Q: What does ML-r2SCAN+U give for CoCl4O12 (P2_1)?
A: The shear modulus is 7.8 GPa.